These calculated values have been blurred a little, so none is exact

approximate r2SCAN run on Ag in Fm-3m, In migration by the vacancy mechanism, fcc, on Ag's site, paired with a vacancy of Ag finished: diffusion barrier (in all three dimensions) = 0.94 eV
approximate r2SCAN run on wurtzite BeO, Co on interstitial sites in the 0 charge state, unpaired electrons: 1 finished: migration barrier (within the (0 0 1) plane) = 0.16 eV
approximate r2SCAN run on YF3, +2 state of Pt on interstitial sites, orthorhombic finished: hopping barrier for long-range diffusion (along [0 1 0]) = 1.82 eV
approximate r2SCAN run on MgO, Ca interstitial [+2], rock-salt (remark: r2SCAN's barrier changed by -0.37 eV from the smaller supercell to the larger, so it may not be converged in the cell's size; In r2SCAN a form with the displaced host atom further from the guest, or the host further rearranged, lies up to 0.2 eV below the lowest compact form) finished: activation energy for migration (in all three dimensions) = 1.73 eV